Surrogate-model predictions

Calculations on TiN(100) on top of Cu$_{2}$ZnGeTe$_{4}$(001) with ML-r2SCAN+rVV10 (remark: this method failed a lab check: work of separation) yield a work of separation of 1.3 J/m². Calculations on Zr$_{5}$Al$_{3}$C(0001) on top of Ta$_{2}$GaC(0001) with ML-r2SCAN+rVV10 yield a work of separation of 4.5 J/m². With ML-r2SCAN+rVV10, we obtain for Tl(10$\bar{1}$0) on top of Li(110) a work of separation of 1.2 J/m². With ML-r2SCAN+rVV10, we obtain for a film of Y(0001) on W$_{2}$B(101) (remark: this method has passed no lab check, and failed one on pairs that react) a work of separation of 3.7 J/m². Calculations on P6/mmm TiB2(0001) on Cmce Ga(100) with ML-r2SCAN+rVV10 yield a work of separation of 3.9 J/m². Calculations on ErMg(110) on top of MgF$_{2}$(110) with ML-r2SCAN+rVV10 (remark: this method failed a lab check: work of separation) yield a work of separation of 1.1 J/m². Calculations on Cmcm CaTi2O4(021) on Fd-3m LaRh2(110) with ML-r2SCAN+rVV10 yield a work of separation of 3.1 J/m². With ML-r2SCAN+rVV10, we obtain for Pm-3m YMg(111) on Fm-3m ScAs(100) a work of separation of 1.4 J/m².